Machine-learning estimates, not calculations

According to ML-predicted r²SCAN+rVV10, the Ag2MoO4(110) [Fd-3m]/InSb(110) [F-43m] interface has an ideal work of separation of 0.79 J/m^2.
According to ML-predicted r²SCAN+rVV10, the Ni3S2(01-12) [R32]/RbCl(110) [Fm-3m] interface (remark: this method failed a lab check: work of separation) has an ideal work of separation of 0.69 J/m^2.
At the ML-predicted r²SCAN+rVV10 level, the Cu(111) [Fm-3m]/PdCu3(100) [Pm-3m] interface shows an ideal work of separation of 3.4 J/m^2.
At the ML-predicted r²SCAN+rVV10 level, the PdCoO2(01-15) [R-3m]/AlN(11-20) [P6_3mc] interface (remark: this method failed a lab check: work of separation) shows an ideal work of separation of 1.96 J/m^2.
At the ML-predicted r²SCAN+rVV10 level, the Cu2GeS3(010) [Cc]/BaSnO3(110) [Pm-3m] interface shows an ideal work of separation of 1.23 J/m^2.
At the ML-predicted r²SCAN+rVV10 level, the TiSe2(0001) [P-3m1]/Ba2PbO4(001) [I4/mmm] interface (remark: this method failed a lab check: work of separation) shows an ideal work of separation of 0.47 J/m^2.
At the ML-predicted r²SCAN+rVV10 level, the Ti2GaN(0001) [P6_3/mmc]/6H SiC(0001)B interface (remark: this method failed a lab check: work of separation) shows an ideal work of separation of 6.24 J/m^2.
At the ML-predicted r²SCAN+rVV10 level, the RhSi(111) [P2_13]/TaP(001) [I4_1md] interface shows an ideal work of separation of 4.9 J/m^2.
At the ML-predicted r²SCAN+rVV10 level, the ZrTe2(0001) [P-3m1]/Ni3Sn4(100) [C2/m] interface shows an ideal work of separation of 1.19 J/m^2.
According to ML-predicted r²SCAN+rVV10, the MoC(11-20) [P-6m2]/ScTaO4(010) [P2/c] interface (remark: this method failed a lab check: work of separation) has an ideal work of separation of 1.87 J/m^2.
At the ML-predicted r²SCAN+rVV10 level, the FeF2(101) [P4_2/mnm]/MgF2(101) [P4_2/mnm] interface shows an ideal work of separation of 1.77 J/m^2.
At the ML-predicted r²SCAN+rVV10 level, the Pd2Si(0001) [P-62m]/Cr2AlC(0001) [P6_3/mmc] interface shows an ideal work of separation of 3.98 J/m^2.
According to ML-predicted r²SCAN+rVV10, P63/mmc Ti3SiC2(0001) on Pm-3m PbTiO3(100) (remark: this method failed a lab check: work of separation) has an ideal work of separation of 3.42 J/m^2.
At the ML-predicted r²SCAN+rVV10 level, the SrGa4(112) [I4/mmm]/InAs(100) [F-43m] interface (remark: this method failed a lab check: work of separation) shows an ideal work of separation of 1.58 J/m^2.
According to ML-predicted r²SCAN+rVV10, P4/mmm NbRu(110) on R-3m PtCoO2(11-20) has an ideal work of separation of 4.13 J/m^2.
At the ML-predicted r²SCAN+rVV10 level, R-3m LiRhO2(0001) on Fm-3m RbI(100) shows an ideal work of separation of 0.61 J/m^2.